Machine-learning estimates, not calculations

surrogate HSE06 hybrid DFT gives B on Hf's site next to In on Hf's site in monoclinic HfO2 [P21/c] a binding energy (neutral pair from neutral constituents, energy cost of separating the pair) of 1.3 eV.
ML-r2SCAN meta-GGA predicts that interstitial bismuth diffusion in 3C-silicon carbide (q = +1) has a migration barrier of 2.21 eV.